crystal & space group & system & method & ΔE_ads(OH) at the RPBE level [eV] \\
\hline
Cr2HgSe4 & C2/m, No. 12 & (100) face & ML-RPBE & 0.90 \\